compound & theory & remark & Φ_Bn [eV] \\
\hline
CuZn on GaN(10-10) & ML-r²SCAN with HSE06 band edges & this method failed a lab check & 1.29 \\